1. amorphous Al72P28 oxide: ML-DFT-r2SCAN (remark: a learned potential made the glass) DC dielectric constant 6.44
2. RbDyS₂ (R-3m), point defect N_{S}: ML-r²SCAN+rVV10 with HSE06 band edges (remark: further charges may be stable; 4f levels left out) charge-state transition level (+1/0) referenced to the VBM 0.71 eV